crystal  theory  remark  ideal work of separation [J m⁻²]
YPd₃(100) [Pm-3m] on an As₂O₅(100) [P2₁2₁2₁] substrate  ML-r2SCAN+rVV10  this method failed a lab check  3.06
Zn₂SnO₄(100) [Imma] [spinel (110)] on a LaCuOS(101) [P4/nmm] substrate  ML-r2SCAN+rVV10  this method failed a lab check  1.47
Cu₂ZnSnS₄(100) [I-4] on a SnO₂(100) [P4₂/mnm] substrate  ML-r2SCAN+rVV10  this method failed a lab check  1.06
NaBr(100) [Fm-3m] on a BaBiO₃(010) [C2/m] substrate, lattice match 3  ML-r2SCAN+rVV10  this method failed a lab check  0.51